Estimates for ideal, clean interfaces

formula, method, remark, work of separation [J/m²]
Pm-3m YbHg(111) on 4H SiC(10-10), surrogate r²SCAN+rVV10, this method failed a lab check: work of separation, 2.4
Pbam Ru5Si3(100) on Fm-3m Pd(100), surrogate r²SCAN+rVV10, -, 4.2
Tl (0001)/W-terminated W2B (001) interface, surrogate r²SCAN+rVV10, "this method has passed no lab check, and failed one on pairs that react", 2.2
Si2N2O (110) with a Na2PtO2 (011) overlayer, surrogate r²SCAN+rVV10, -, 1.8
Pnma TlAgTe(001) on Pnma PbCl2(001), surrogate r²SCAN+rVV10, -, 0.2
OsAl2 (001) with a Pd (111) overlayer, surrogate r²SCAN+rVV10, this method failed a lab check: work of separation, 4.6
LaPd3 (100) with a Cu2SnTe3 (010) overlayer, surrogate r²SCAN+rVV10, -, 1.9
CsS (101) with a TiAl (101) overlayer, surrogate r²SCAN+rVV10, this method failed a lab check: work of separation, 2.4
Pt (111)/WB (110) interface, surrogate r²SCAN+rVV10, "this method has passed no lab check, and failed one on pairs that react", 4.3
Fm-3m Pb(111) on Fm-3m GeTe(100), surrogate r²SCAN+rVV10, this method failed a lab check: work of separation, 0.7
Cu3Au (111)/LiCl (110) interface, surrogate r²SCAN+rVV10, this method failed a lab check: a work of adhesion's change between two substrates, 0.4
LaZn (100) with a β-W (110) overlayer, surrogate r²SCAN+rVV10, -, 3.7